Predictions of a model fitted to DFT for known or invented materials (not first-principles results)

Crystal	Symmetry	Method	Remark	Result
ZnO/In0.0625Al0.375Ga0.5625N heterostructure, strained to AlN (0001)	-	ML-HSE06 + SOC	this method failed a lab check	conduction-band offset (In0.0625Al0.375Ga0.5625N minus ZnO) 0.64 eV
Ru3AuS2	I4132	ML-r2SCAN meta-GGA	-	static k value 32.0
La13Bi2N7	I4/mmm	ML-r²SCAN+rVV10	-	plasma frequency 2.99 eV
Ni5GeAsP	P4mm	ML-r2SCAN meta-GGA	-	plasma frequency 4.30 eV
(100) ZrCo2 surface	Fd-3m	ML-r2SCAN meta-GGA	-	surface energy per unit area 2.38 J/m^2
(110) Ca3NTe surface	Pm-3m	ML-r2SCAN meta-GGA	-	surface energy per unit area 0.40 J/m^2
Zn2Sb2S7	P21/c	ML-r2SCAN meta-GGA	-	incompressibility 24.1 GPa
Mo with Al in solid solution (800 K)	-	ML-r2SCAN meta-GGA	-	free energy of solute segregation to grain boundaries -0.23 eV